ML-r²SCAN with HSE06's shift predicts that melt-quenched amorphous Ga2O3-B2O3-CaO-Al2O3 (27.4 mol% Ga2O3, 22.6 mol% B2O3 and 11.3 mol% Al2O3, balance CaO) (remark: a learned potential made the glass; this method failed a lab check) has an estimated Tauc gap of 4.78 eV.

ML-r²SCAN predicts that an Os3Ga/a-HfO2 gate stack (remark: a learned potential made the glass; this method failed a lab check) has an effective work function of 4.22 eV.

ML-r²SCAN predicts that Fe3Hf2Si4 (No. 64) has a plasma frequency of 2.21 eV.

ML-r²SCAN predicts that the (100) surface plane of PtIrFeV (No. 47) has a surface energy of 2.63 J/m².

ML-r²SCAN predicts that Zr5Sb2 (No. 1) has an estimated band gap of 0.00 eV.

ML-r²SCAN predicts that the (130) surface plane of PtTi6C4 (No. 63) has a surface energy of 2.06 J/m².

ML-r²SCAN with HSE06's shift predicts that melt-quenched amorphous S42As41Si17 (remark: a learned potential made the glass; this method failed a lab check) has an estimated Tauc gap of 1.77 eV.

ML-r²SCAN+rVV10 predicts that Pnma La2TiO5 (100) deposited on P4/nmm lanthanum copper oxysulfide (001), fit 3 (remark: this method failed a lab check) has a work of separation of 1.36 J/m².